Machine-learning estimates for known or invented materials

- Bi2Cu(SeO3)4 (space group P21/c): ML-r2SCAN+U (remark: without LO-TO splitting) highest zone-center phonon 843 cm-1
- K1 Mg1 Sb1 (space group P4/nmm, no. 129), Sb self-interstitial: ML-r2SCAN+rVV10 with HSE06 band edges (remark: further charges may be stable) transition level above valence band (+1/0) 0.70 eV
- antifluorite K<sub>2</sub>Te, missing K atom: ML-r2SCAN+rVV10 with HSE06 band edges (remark: further charges may be stable) transition level above valence band (0/-1) 1.15 eV
- Gd2 O5 Ta1 (space group Pnma, no. 62): ML-r²SCAN hole mass 3.01 m_e
- Ru (0001)/ML InSe contact: ML-r2SCAN+rVV10 with HSE06 band edges (remark: this method failed a lab check) electron barrier 0.46 eV
- Ni1 P2 (space group Pa-3, no. 205): ML-r2SCAN+rVV10 plasma frequency 1.56 eV
- Y2Ni8Ge4Pt15 (space group Imm2): ML-r²SCAN formation energy -0.47 eV/atom
- Ge1 Pt2 Sc1 (space group Pnma, no. 62): ML-r²SCAN bulk modulus 167 GPa